These calculated values have been blurred a little, so none is exact

Task: estimate the approximate HSE06 result for a substitutional W impurity at the Hf site paired with a substitutional S impurity at the O site in monoclinic hafnium dioxide in P2_1/c, monoclinic (remark: some electrons of S_O–W_Hf(-3) may be the host's own; some electrons of S_O–W_Hf(-4) may be the host's own; a level of S_O–W_Hf may be missing).
Answer: transition level below conduction band (-3/-4) 0.08 eV